A fitted model's guesses for possibly hypothetical materials (not calculations).

ML-DFT-r2SCAN run on Y5CoIn2 in Pbam finished: shear elastic modulus = 29.6 GPa